| formula | theory | remark | gravimetric density [g/cm3] |
|---|---|---|---|
| amorphous Cu50Au26Sn24 | ML-r2SCAN | a learned potential made the glass | 10.9 |
| Sn₀.₄₃In₀.₃₇Ga₀.₂Ox glass | ML-r2SCAN+rVV10 | a learned potential made the glass | 6.5 |
| Si₀.₆₉B₀.₂₅Al₀.₀₆O₁.₈₅ glass | ML-r2SCAN+rVV10 | a learned potential made the glass | 2.1 |
| non-crystalline Y₀.₃₆Fe₀.₂₉Ag₀.₂₈B₀.₀₇ | ML-r2SCAN | a learned potential made the glass | 6.6 |
| Sc₀.₄₁La₀.₂₆Ge₀.₂Zr₀.₁₃O₁.₆₇ glass | ML-r2SCAN+rVV10 | a learned potential made the glass | 5.0 |
| amorphous Sn74Ga16Hf10 oxide | ML-r2SCAN+rVV10 | a learned potential made the glass | 6.7 |
| Hf₀.₄₆Si₀.₃Al₀.₂₄O₁.₈₈ glass | ML-r2SCAN+rVV10 | a learned potential made the glass | 5.9 |
| non-crystalline W₀.₇₄P₀.₂₆ | ML-r2SCAN | a learned potential made the glass | 15.7 |